bilayer Mg2Al2S5 by ML-r2SCAN+rVV10 (remark: this method failed a lab check) → reversible work of separation per unit interface area 0.25 J m⁻²
InSe homobilayer by ML-r2SCAN+rVV10 (remark: this method failed a lab check) → reversible work of separation per unit interface area 0.24 J m⁻²
ZrTeS homobilayer by ML-r2SCAN+rVV10 (remark: this method failed a lab check) → reversible work of separation per unit interface area 0.28 J m⁻²
bilayer HfBiTe6 by ML-r2SCAN+rVV10 (remark: this method failed a lab check) → reversible work of separation per unit interface area 0.34 J m⁻²
Sb$_2$Hf$_2$S homobilayer by ML-r2SCAN+rVV10 (remark: this method failed a lab check) → reversible work of separation per unit interface area 0.38 J m⁻²
Mn$_2$BiSe$_2$ homobilayer by ML-r2SCAN+rVV10 (remark: this method failed a lab check) → reversible work of separation per unit interface area 0.43 J m⁻²
bilayer AcI3 by ML-r2SCAN+rVV10 (remark: this method failed a lab check) → reversible work of separation per unit interface area 0.21 J m⁻²
NbGa$_2$I$_3$ homobilayer by ML-r2SCAN+rVV10 (remark: this method failed a lab check) → reversible work of separation per unit interface area 0.24 J m⁻²